Machine-learning estimates for materials that may not exist (not simulated directly).

Within ML-r2SCAN+rVV10, AsLa₄S₂ (Cmcm, orthorhombic) is found to have a bulk elastic modulus of 69 GPa.

AsIn4Sb3O16 (P-1) was studied in ML-r2SCAN, where its bulk elastic modulus equals 183 GPa.

Within ML-r2SCAN, Zr12AgZn3 (Amm2) is found to have a bulk elastic modulus of 98 GPa.

Au₅BaBi (I4/mmm, tetragonal) was studied in ML-r2SCAN, where its bulk elastic modulus equals 75 GPa.

BiCN₁₀Zr₁₀ (P4/mbm, tetragonal) was studied in ML-r2SCAN, where its bulk elastic modulus equals 202 GPa.

Within ML-r2SCAN+rVV10, Nd3ScO6 (R-3) is found to have a bulk elastic modulus of 145 GPa.

Within ML-r2SCAN, La₂P₂Sb₄Si₃ (P-6m2, hexagonal) is found to have a bulk elastic modulus of 55 GPa.

C₄ScTaTi₂ (R-3m, rhombohedral) was studied in ML-r2SCAN, where its bulk elastic modulus equals 249 GPa.